crystal, symmetry, case, functional, remark, result
Ti2Pt2GaAl, P-6m2, (20-21) surface, ML-r²SCAN, -, work function φ 4.3 eV
amorphous Hf47Sc42Si11 oxide, -, -, ML-r²SCAN+rVV10, a learned potential made the glass, ΔE_form -3.7 eV per atom